Y8In2Al [Immm] by ML-r2SCAN -> density of states at the Fermi level 0.7 per eV per atom
YAg6Au6 [Immm] by ML-r2SCAN -> density of states at the Fermi level 0.31 per eV per atom
BaZnBi2 [I4/mmm] by ML-r²SCAN+rVV10 -> density of states at the Fermi level 0.16 per eV per atom
Sr6Sc9Mn3Si19 [P3m1] by ML-r2SCAN -> density of states at the Fermi level 0.31 per eV per atom
AsAg2Pt6 [C2/m] by ML-r2SCAN -> density of states at the Fermi level 0.55 per eV per atom
Ta10AgSe8S3 [F-43m] by ML-r2SCAN -> density of states at the Fermi level 0.36 per eV per atom
Al3Cu7Ni8Pd12 [P1] by ML-r2SCAN -> density of states at the Fermi level 0.59 per eV per atom
Ca2LaCu2Si2 [Pm] by ML-r²SCAN+rVV10 -> density of states at the Fermi level 0.51 per eV per atom
NbMn2Co3 [Cmmm] by ML-r2SCAN -> density of states at the Fermi level 0.35 per eV per atom
LaYZn2In2 [P-3m1] by ML-r2SCAN -> density of states at the Fermi level 0.50 per eV per atom
LiCaCuSi [Pmmn] by ML-r2SCAN -> density of states at the Fermi level 0.21 per eV per atom
Mo5Nb6Pt [Immm] by ML-r2SCAN -> density of states at the Fermi level 0.54 per eV per atom
Mg5Al4Zn5Pt24 [P4/mmm] by ML-r2SCAN -> density of states at the Fermi level 0.48 per eV per atom
Y2Au6C [Fm-3m] by ML-r2SCAN -> density of states at the Fermi level 0.38 per eV per atom
Sr3Cu2Ga3 [C2/m] by ML-r2SCAN -> density of states at the Fermi level 0.51 per eV per atom
Th2MnGa3Si3 [R-3m] by ML-r2SCAN -> density of states at the Fermi level 0.38 per eV per atom
LaZr2Ir9 [P4/mmm] by ML-r2SCAN -> density of states at the Fermi level 0.8 per eV per atom
NbCoB2 [Pnma] by ML-r2SCAN -> density of states at the Fermi level 0.37 per eV per atom
Y9Mg5Rh4 [P4/mmm] by ML-r2SCAN -> density of states at the Fermi level 0.67 per eV per atom
ScRuPtGe2 [I-4m2] by ML-r2SCAN -> density of states at the Fermi level 0.44 per eV per atom
LuZn2GaGe [I4mm] by ML-r2SCAN -> density of states at the Fermi level 0.24 per eV per atom
Ba3Pt4Ga2 [C2/m] by ML-r2SCAN -> density of states at the Fermi level 0.43 per eV per atom
Ca4Ag2Ga [R-3m] by ML-r2SCAN -> density of states at the Fermi level 0.52 per eV per atom
NbMo2Ga [P42/mmc] by ML-r2SCAN -> density of states at the Fermi level 0.48 per eV per atom
PdPtCuGe [F-43m] by ML-r2SCAN -> density of states at the Fermi level 0.43 per eV per atom
Y4Fe2CuGe3 [P4/mmm] by ML-r2SCAN -> density of states at the Fermi level 0.44 per eV per atom
TiRuPdMg [F-43m] by ML-r2SCAN -> density of states at the Fermi level 0.20 per eV per atom
Ba2Pd5Ga4 [Fmmm] by ML-r2SCAN -> density of states at the Fermi level 0.42 per eV per atom
Ta2CoHf6 [C2/m] by ML-r2SCAN -> density of states at the Fermi level 0.9 per eV per atom
Mo5Ge3 [I4/mcm] by ML-r2SCAN -> density of states at the Fermi level 0.56 per eV per atom
Y2ScRh9 [R3m] by ML-r2SCAN -> density of states at the Fermi level 0.9 per eV per atom
Fe4SbAs3 [P21/m] by ML-r2SCAN -> density of states at the Fermi level 0.42 per eV per atom